Calculated results with some random noise added

According to approximate HSE06, a complex of a Ti_Hf substitution and a fluorine atom at an interstitial site in monoclinic HfO2 in P21/c (remark: Ti_Hf–F_i can rearrange into a lower defect) has a thermodynamic -2/-3 level above the valence band of 5.5 eV. According to approximate HSE06, the first-neighbour pair formed by a vacancy on the Si sublattice and the V_N defect in sinoite (Si2N2O) (remark: v_N–v_Si(-1) can rearrange into a lower defect; v_N–v_Si(-2) can rearrange into a lower defect; v_N–v_Si can rearrange into a lower defect) has a transition level below conduction band (-1/-2) of 3.53 eV.